Surrogate-model predictions

Within surrogate hybrid DFT (HSE06), Sr on Mo's site next to Ta on Mo's site in 2H-MoS2 [P63/mmc] is found to have a binding energy (positive if they attract) (Sr_Mo(0) + Ta_Mo(-1) → Sr_Mo–Ta_Mo(-1)) of 0.26 eV.
Within estimated hybrid DFT (HSE06), P on Hf's site next to Si on Hf's site in monoclinic HfO2 [P21/c] is found to have a binding energy (positive if they attract) (P_Hf(-1) + Si_Hf(-1) → P_Hf–Si_Hf(-2)) of 0.5 eV.
Within ML-estimated hybrid DFT (HSE06), Ge on Ga's site next to interstitial O in zinc-blende GaAs [F-43m] is found to have a binding energy (positive if they attract) (Ge_Ga(+1) + O_i(0) → Ge_Ga–O_i(+1)) of 0.08 eV.
Mn on B's site next to S on N's site in h-BN [P63/mmc] was studied in estimated hybrid DFT (HSE06), where its binding energy (positive if they attract) (Mn_B(-1) + S_N(0) → Mn_B–S_N(-1)) equals 1.94 eV.
The Li_{i}–W_{Y} pair in cubic Y2O3 was studied in ML-predicted hybrid DFT (HSE06), where its binding energy (positive if they attract) (between neutral defects) equals 1.01 eV.
The Fe_{Zr}–Ca_{Hf} pair in HfZrO4 [Pc] (an ordered alloy) was studied in ML-estimated hybrid DFT (HSE06), where its binding energy (positive if they attract) (Ca_Hf(-2) + Fe_Zr(-2) → Ca_Hf–Fe_Zr(-4)) equals -0.46 eV.
Ge on C's site next to interstitial F in C [Fd-3m] was studied in ML-hybrid DFT (HSE06), where its binding energy (positive if they attract) (Fermi level at the conduction band's bottom) equals -0.27 eV.
The Cu_{i}–Zn_{In} pair in cubic In2O3 was studied in estimated hybrid DFT (HSE06), where its binding energy (positive if they attract) (Zn_In(-1) + Cu_i(+1) → Zn_In–Cu_i(0)) equals 0.98 eV.
The Zr_{In}–Te_{P} pair in ZB InP was studied in ML-predicted hybrid DFT (HSE06), where its binding energy (positive if they attract) (between neutral defects) equals -0.38 eV.
The V_{Si}–V_{O} pair in zircon-type HfSiO4 was studied in surrogate hybrid DFT (HSE06), where its binding energy (positive if they attract) (between neutral defects) equals 5.8 eV.
B on Ga's site next to Mo on Ga's site in wurtzite GaN [P63mc] was studied in ML-predicted hybrid DFT (HSE06), where its binding energy (positive if they attract) (between neutral defects) equals 0.26 eV.
Ru on C's site next to interstitial N in 4H-SiC [P63mc] was studied in surrogate hybrid DFT (HSE06), where its binding energy (positive if they attract) (Ru_C(+1) + N_i(-1) → Ru_C–N_i(0)) equals 1.99 eV.
Within ML-estimated hybrid DFT (HSE06), Zr on In's site next to interstitial Cr in InGaZnO4 [P2/m] (an ordered alloy) is found to have a binding energy (positive if they attract) (between neutral defects) of 0.22 eV.
Within ML-predicted hybrid DFT (HSE06), the H_{i}–Ge_{Si} pair in sinoite (Si2N2O) is found to have a binding energy (positive if they attract) (between neutral defects) of 0.58 eV.
The Sr_{Ga}–F_{O} pair in monoclinic Ga2O3 was studied in ML-estimated hybrid DFT (HSE06), where its binding energy (positive if they attract) (F_O(+1) + Sr_Ga(0) → F_O–Sr_Ga(+1)) equals 0.63 eV.
Within estimated hybrid DFT (HSE06), the Cl_{i}–C_{La} pair in A-type La2O3 is found to have a binding energy (positive if they attract) (Fermi level at mid-gap) of 1.68 eV.
Within surrogate hybrid DFT (HSE06), the V_{N}–As_{N} pair in wurtzite AlN [P6_3mc] is found to have a binding energy (positive if they attract) (As_N(+1) + v_N(+1) → As_N–v_N(+2)) of 0.45 eV.
The Ti_{Al}–N_{As} pair in cubic AlAs was studied in ML-estimated hybrid DFT (HSE06), where its binding energy (positive if they attract) (between neutral defects) equals 0.41 eV.
Within ML-predicted hybrid DFT (HSE06), the Zn_{Mg}–Nb_{Mg} pair in rock-salt MgO is found to have a binding energy (positive if they attract) (Nb_Mg(+3) + Zn_Mg(0) → Nb_Mg–Zn_Mg(+3)) of 0.23 eV.
Within surrogate hybrid DFT (HSE06), the H_{i}–Be_{Ti} pair in rutile TiO2 is found to have a binding energy (positive if they attract) (between neutral defects) of 2.85 eV.
Within ML-hybrid DFT (HSE06), the O_{i}–Y_{Si} pair in β-Si3N4 [P6_3/m] is found to have a binding energy (positive if they attract) (between neutral defects) of 1.24 eV.
Within surrogate hybrid DFT (HSE06), Be on Al's site next to Te on O's site in alpha-Al2O3 [R-3c] is found to have a binding energy (positive if they attract) (Fermi level at mid-gap) of 0.92 eV.
The Ta_{W}–Re_{W} pair in 2H-WS2 [P6_3/mmc] was studied in ML-predicted hybrid DFT (HSE06), where its binding energy (positive if they attract) (Fermi level at the valence band's top) equals 0.43 eV.
The H_{i}–Ag_{Ge} pair in diamond-cubic Ge [Fd-3m] was studied in ML-predicted hybrid DFT (HSE06), where its binding energy (positive if they attract) (Fermi level at mid-gap) equals 1.1 eV.